Surrogate-model predictions

{"compound": "P63/mmc PtSn(10-10) on P63/mmc Tm(0001)", "method": "estimated r²SCAN+rVV10", "work of separation per unit area [J m⁻²]": 3.22}
{"compound": "I-4 Ni3P(110) on Pm-3m ThTe(110)", "method": "estimated r²SCAN+rVV10", "work of separation per unit area [J m⁻²]": 2.42}
{"compound": "film of LiZn(110) on TaN(11-20) [P-62m]", "method": "estimated r²SCAN+rVV10", "work of separation per unit area [J m⁻²]": 2.16}
{"compound": "film of hexagonal C(0001) on OsAs2(010)", "method": "estimated r²SCAN+rVV10", "remark": "this method failed a lab check: work of separation", "work of separation per unit area [J m⁻²]": 0.38}
{"compound": "film of Cu3Au(111) on Hf(0001)", "method": "estimated r²SCAN+rVV10", "work of separation per unit area [J m⁻²]": 3.96}
{"compound": "Pm-3m PrB6(111) on P63/mmc Hf2S(0001)", "method": "estimated r²SCAN+rVV10", "work of separation per unit area [J m⁻²]": 3.52}
{"compound": "film of MoSi2(110) on LuIr2(111)", "method": "estimated r²SCAN+rVV10", "work of separation per unit area [J m⁻²]": 4.57}
{"compound": "film of W2B(211) on Bi2GeO5(110)", "method": "estimated r²SCAN+rVV10", "remark": "this method failed a lab check: work of separation", "work of separation per unit area [J m⁻²]": 2.05}